Estimated by a model fitted to DFT

1. Fm-3m ScSb(100) on R-3c NaNO3(10-14): ML-predicted r2SCAN+rVV10 (remark: this method failed a lab check: work of separation) work of separation 0.44 J/m²
2. ErMg(100) [Pm-3m] on top of TiN(100) [Fm-3m]: ML-predicted r2SCAN+rVV10 work of separation 2.11 J/m²
3. CoSn2(110) [I4/mcm] on top of ScGe(001) [Cmcm]: ML-predicted r2SCAN+rVV10 work of separation 1.89 J/m²
4. ScB12(111) [Fm-3m] on top of ThSe2(001) [Pnma]: ML-predicted r2SCAN+rVV10 (remark: this method failed a lab check: work of separation) work of separation 1.66 J/m²
5. Ir(111) [Fm-3m] on top of TiSe2(0001) [P-3m1]: ML-predicted r2SCAN+rVV10 work of separation 1.35 J/m²
6. LaZn(110) [Pm-3m] on top of TlCl(110) [Pm-3m]: ML-predicted r2SCAN+rVV10 (remark: this method failed a lab check: work of separation) work of separation 1.18 J/m²
7. K3As(0001) [P63/mmc] on top of MgBr2(0001) [P-3m1]: ML-predicted r2SCAN+rVV10 work of separation 0.21 J/m²
8. LaRh2(110) [Fd-3m] on top of RbLaSe2(10-14) [R-3m]: ML-predicted r2SCAN+rVV10 (remark: this method failed a lab check: work of separation) work of separation 1.24 J/m²
9. NbAu2(10-10) [P6/mmm] on top of TiAl3(101) [I4/mmm]: ML-predicted r2SCAN+rVV10 work of separation 4.46 J/m²
10. B13C2(0001) [R-3m] on top of Pt3Ge(101) [I4/mcm]: ML-predicted r2SCAN+rVV10 work of separation 4.12 J/m²
11. Hf(0001) [P63/mmc] on top of Pt3Ge(211) [I4/mcm]: ML-predicted r2SCAN+rVV10 work of separation 5.21 J/m²
12. CoGe2(111) [Cmce] on top of Ag(110) [Fm-3m]: ML-predicted r2SCAN+rVV10 work of separation 1.75 J/m²
13. CuAl(001) [C2/m] on top of Cs(100) [Im-3m]: ML-predicted r2SCAN+rVV10 work of separation 1.1 J/m²
14. RuAl(100) [Pm-3m] on top of Ga(111) [Cmce]: ML-predicted r2SCAN+rVV10 work of separation 5.26 J/m²
15. BaAg5(0001) [P6/mmm] on top of LaPd3(100) [Pm-3m]: ML-predicted r2SCAN+rVV10 work of separation 2.67 J/m²
16. P-4m2 InGaSb2(100) [zincblende (110)] on I4/mmm Bi2O2Se(101): ML-predicted r2SCAN+rVV10 work of separation 0.27 J/m²
17. YSi2(11-20) [P6/mmm] on top of BAs(111)A [F-43m]: ML-predicted r2SCAN+rVV10 (remark: this method failed a lab check: work of separation) work of separation 1.48 J/m²
18. CuPN2(101) [I-42d] on top of OsAl2(001) [I4/mmm]: ML-predicted r2SCAN+rVV10 work of separation 3.31 J/m²
19. IrO2(100) [P42/mnm] on top of YScO3(100) [Pnma]: ML-predicted r2SCAN+rVV10 (remark: this method failed a lab check: work of separation) work of separation 2.95 J/m²
20. Fe4N(110) [Pm-3m] on top of LaCuO3(01-12) [R-3c]: ML-predicted r2SCAN+rVV10 work of separation 5.17 J/m²
21. Pd(111)/Ti2N(111) (anti-rutile structure) stack: ML-predicted r2SCAN+rVV10 (remark: this method has passed no lab check, and failed one on pairs that react) work of separation 4 J/m²
22. Mo(110) on Li2O(110) (antifluorite structure): ML-predicted r2SCAN+rVV10 (remark: this method failed a lab check: a work of adhesion's change between two substrates) work of separation 1.57 J/m²
23. SrPd2(100) [Fd-3m] on top of FePt(100) [P4/mmm]: ML-predicted r2SCAN+rVV10 work of separation 2.85 J/m²
24. R-3m SrCN2(01-12) on R-3m Bi2Se3(0001): ML-predicted r2SCAN+rVV10 work of separation 0.31 J/m²
25. Ni3Se2(10-11) [R32] on top of Mo3B2(110) [P4/mbm]: ML-predicted r2SCAN+rVV10 work of separation 2.87 J/m²
26. TaN(100) [Fm-3m] on top of Ta2Si(101) [I4/mcm]: ML-predicted r2SCAN+rVV10 work of separation 3.5 J/m²
27. TaB2(0001) [P6/mmm] on top of Li3P(0001) [P63/mmc]: ML-predicted r2SCAN+rVV10 (remark: this method failed a lab check: work of separation) work of separation 1.75 J/m²
28. NaRhO2(0001) [R-3m] on top of HfO2(101) [P42/nmc]: ML-predicted r2SCAN+rVV10 work of separation 0.78 J/m²
29. PtTe(0001) [R-3m] on top of LaBr3(10-10) [P63/m]: ML-predicted r2SCAN+rVV10 (remark: this method failed a lab check: work of separation) work of separation 0.23 J/m²
30. Mo2N(101) [I41/amd] on top of SiC(100) [F-43m]: ML-predicted r2SCAN+rVV10 (remark: this method failed a lab check: work of separation) work of separation 6.05 J/m²
31. W(100) [Im-3m] on top of PtCoO2(11-20) [R-3m]: ML-predicted r2SCAN+rVV10 work of separation 4.29 J/m²
32. YSi2(103) [I41/amd] on top of ScGe2(010) [Cmcm]: ML-predicted r2SCAN+rVV10 work of separation 1.91 J/m²